Machine-learning estimates, not calculations

W2C(111) on MoSi2(001) by ML-estimated r2SCAN+rVV10 -> work of separation 4.22 J/m²
Pt2Si(101) on hexagonal MoS2(0001) by ML-estimated r2SCAN+rVV10 (remark: this method failed a lab check: work of separation) -> work of separation 0.73 J/m²
I4/mcm Hf2Ge(211) on Im-3m V(100) by ML-estimated r2SCAN+rVV10 -> work of separation 3.82 J/m²
TiN(001) bonded to rutile-structured OsO2(101) by ML-estimated r2SCAN+rVV10 (remark: this method has passed no lab check, and failed one on pairs that react) -> work of separation 2.57 J/m²
Ir(001) bonded to paratellurite-structured TeO2(101) by ML-estimated r2SCAN+rVV10 (remark: this method failed a lab check: a work of adhesion's change between two substrates) -> work of separation 1.49 J/m²
P213 RhSi(110) on R-3c Ni3C(10-14) by ML-estimated r2SCAN+rVV10 -> work of separation 4.47 J/m²
In(001) on VTc(110) by ML-estimated r2SCAN+rVV10 -> work of separation 2.91 J/m²
Pd3Sn(111) on Ti3AlN(111) by ML-estimated r2SCAN+rVV10 -> work of separation 4.13 J/m²
Cmcm NbB(010) on Pm-3n V3Si(100) by ML-estimated r2SCAN+rVV10 -> work of separation 5.37 J/m²
NdGaO3(001) on TiPtSn(110) by ML-estimated r2SCAN+rVV10 -> work of separation 2.05 J/m²
R-3c AlF3(10-14) on P2/c MgWO4(010) by ML-estimated r2SCAN+rVV10 -> work of separation 0.98 J/m²
Lu(10-11) on Ta5B6(010) by ML-estimated r2SCAN+rVV10 -> work of separation 4.36 J/m²